Approximate values: calculated results with some random noise added.

For Au migration by the interstitial mechanism in SnO2 (P42/mnm, rutile, charge +3), the approximate DFT (r2SCAN) migration barrier (along [0 0 1]) is about 1.0 eV.
The approximate DFT (r2SCAN) functional places the segregation energy (from the interior of Si0.5Ge0.5) for Na_i at the Si₀.₅Ge₀.₅/Si(001) heterointerface (areal density 0.84 × 10¹⁴ cm⁻²) (remark: the alloy is an ordered stand-in) at 0.02 eV.
Turning to a complex of scandium on the hafnium site and an interstitial fluorine atom in monoclinic HfO₂ (P2₁/c, no. 14) (remark: Sc_Hf–F_i(0) can rearrange into a lower defect; the host may rearrange around Sc_Hf–F_i(0); Sc_Hf–F_i can rearrange into a lower defect; the host may rearrange around F_i(0); F_i can rearrange into a lower defect), the approximate PBE0 binding energy (positive if they attract) (Sc_Hf(0) + F_i(0) → Sc_Hf–F_i(0)) amounts to about 1.20 eV.
Evaluating the valence offset (film less substrate) for P-3m1 Ho2O2Se(01-11) on P4/nmm SnO(001) (remark: 4f levels left out) with approximate r2SCAN+rVV10 with HSE06 band edges gives -0.6 eV.
The short answer is that the approximate r2SCAN+rVV10 with HSE06 band edges electron barrier for a film of LuS(100) on CaS(100) (remark: this method failed a lab check: a barrier's change between two metals on one substrate) is 0.20 eV.
Based on approximate r2SCAN+rVV10 with HSE06 band edges, the electron barrier from the lower sheet into the upper for a vertical GaTe/HfNCl heterostructure of monolayers is estimated at about 0.5 eV.
Here the upper bound on the migration barrier (in all three dimensions) for migration of the arsenic interstitial in α-quartz SiO₂ (P3₂21, no. 154, 1- charge state) is given by approximate DFT (r2SCAN) as about 1.49 eV.
Estimated upper bound on the migration barrier (in all three dimensions) for migration of the ruthenium interstitial in bulk 2H-WSe₂ (P6₃/mmc, no. 194, neutral charge state, unpaired electrons: 2) (approximate DFT (r2SCAN)): 2.97 eV.
